Compound & Space group & System & Theory & Remark & Result \\
\hline
MgGe2Mo18Ru3 & Cmm2 & - & ML-r2SCAN meta-GGA & - & formation enthalpy -0.04 eV/atom \\
WZn3N4 & Pmn2_1 & at 300 kelvin & ML-r2SCAN meta-GGA & - & κ_L (isotopically pure) 40 W/(m·K) \\
fcc aluminum(111) grown on tetragonal barium molybdate (101), lattice match 2 & - & - & ML-r2SCAN+rVV10 & this method failed a lab check & work per unit area to separate the interface into two free surfaces 0.45 J m⁻² \\
W4KCs7O16 & C2/m & (1 1 0) slab, from the bulk band edges & ML-HSE06 hybrid DFT & - & VBM depth below vacuum 6.22 eV \\